Estimates from a network trained on simulations for real and hypothetical materials.

[ML-DFT-r2SCAN] LiHfSbS4 in Imma: high-frequency dielectric constant ε∞ (r2SCAN) = 7.9
[ML-r²SCAN and HSE06] Ag6SeS2 in C2/m, no. 12: εs = 13
[ML-r²SCAN with HSE06 band edges] TiS–AlN (0001) interface (remark: this method failed a lab check): Schottky barrier height for electrons = 1.6 eV
[ML-DFT-r2SCAN] Ca2MgAu2 in C2/m, no. 12: Drude plasma frequency = 4.0 eV
[ML-r²SCAN+rVV10] CsTeMo3O12 in Cmmm, no. 65: E_f = -1.9 eV per atom
[ML-r²SCAN+rVV10] LaHfNbOx glass (La:Hf:Nb = 51:36:13) (remark: a learned potential made the glass): formation energy E_f = -3.7 eV per atom
[ML-DFT-r2SCAN] amorphous SiO2–HfO2 dielectric stack incorporating a layer of S–V–O with cation fractions of 50% S and 50% V (remark: a learned potential made the glass; this method failed a lab check; the HfO2 is largely crystalline): threshold voltage shift ΔVth = -0.51 V
[ML-r²SCAN+rVV10] bilayer GeTe (remark: this method failed a lab check): interfacial work of separation = 0.34 J/m2
[ML-DFT-r2SCAN] hafnium (Hf) in P63/mmc, no. 194, single chromium impurity atom: heat of solution ΔH_sol from the pure element = 0.8 eV
[ML-DFT-r2SCAN] Ba9Bi2B4O18 (01-12) in R-3c, no. 167, from the bulk band edges: IP = 3.3 eV
[ML-DD-r²SCANH with spin-orbit coupling] BS2 in Cmc21: estimated band gap Eg = 3.4 eV
[ML-DFT-r2SCAN] lithium metaarsenate (LiAsO3) in R3c, no. 161, (11-20) slab: surface formation energy = 1.0 J/m2
[ML-r²SCAN+rVV10] C18H20Ag2N8 in P-1, no. 2: me* = 4 mₑ
[ML-DFT-r2SCAN] Ge2Pt7ZnP3 in I-4m2, no. 119, neutral Zn-site vacancy, Zn-rich: defect formation energy = 1.7 eV
[ML-DFT-r2SCAN] SiAlTeOx glass (Si:Al:Te = 62:25:13) (remark: a learned potential made the glass): zero-frequency dielectric constant = 5.4
[an ML model of the study of adsorption in HSE06+D4 (starting from r²SCAN's structures)] Sr2Ta2Ag2O (011) in P21/m, no. 11: E_ads of CO (HSE06+D4) = -2.2 eV
[ML-r²SCAN+rVV10] BiRhSeCl4 (001) in I-4, no. 82: surface formation energy = 0.2 J/m2
[ML-DFT-r2SCAN] CeRuFe (112) in Imma, no. 74: work function = 3.2 eV
[ML-DFT-r2SCAN] strontium in copper at 900 K: free energy of solute segregation to grain boundaries = -1.9 eV
[ML-r²SCAN and r²SCAN+rVV10] Cd4Te3S in Pmm2: εs = 10
[ML-DFT-r2SCAN] Ruddlesden-Popper Ca3Ti2O7, interchange of one Ca atom and one Ti atom, charge: 0: energy required to interchange two atoms on nearby lattice sites = 2.5 eV
[ML-DFT-r2SCAN] TaNiPdW11 in I4mm, no. 107: E_f = 0.0 eV per atom
[ML-r²SCAN+rVV10] rhombohedral Fe2O3 (01-12) on top of tetragonal MgF2 (100) (remark: this method failed a lab check): separation work = 1.1 J/m2
[ML-r²SCAN+rVV10] Ba2TiBi2S3O7 in I4/mmm: bulk modulus B0 = 77 GPa
[ML-r²SCAN+rVV10 with HSE06 band edges] α-ZnAl2S4 (110)/cubic Mg3NF3 (100) heterojunction: valence-band offset (ZnAl2S4 minus Mg3NF3) = -0.1 eV
[ML-DFT-r2SCAN] CaH6C7O7 in Cc: bulk modulus B0 = 35 GPa
[ML-DFT-HSE06] NaCa2ClO6 (010) in P21/c, no. 14, from the bulk band edges: IP = 7.5 eV
[ML-DFT-r2SCAN] Sc3TeSe2 in Immm, no. 71: E_f = -1.6 eV per atom
[ML-r²SCAN with HSE06 band edges] zinc hexafluorozirconate (ZnZrF6) in R-3, no. 148, O substituting for F (remark: further charges may be stable): charge-state transition level (0/+1) referenced to the VBM = 1.6 eV
[ML-DFT-HSE06] SiLaTiAlOx glass (Si:La:Ti:Al = 58:20:12:10) (remark: a learned potential made the glass): estimated Eg including tail states = 4.9 eV
[an ML model of a dielectric-dependent hybrid with spin–orbit coupling] K0.5Ag0.5NbO3/LaSc0.25Lu0.75O3 on GdScO3(001) (remark: this method failed a lab check): valence-band offset (K0.5Ag0.5NbO3 minus LaSc0.25Lu0.75O3) = -0.1 eV
[ML-r²SCAN+rVV10 with HSE06 band edges] β-Mo2N (100) contact to monoclinic LaTaO4 (100) (remark: this method failed a lab check): Schottky barrier height for electrons = 0.5 eV